## (1 0 0) monoclinic C<sub>14</sub>H<sub>13</sub>N<sub>3</sub>O<sub>3</sub>S surface in P2<sub>1</sub>
ML-r²SCAN+rVV10 results
surface energy γ: 0.11 J m-2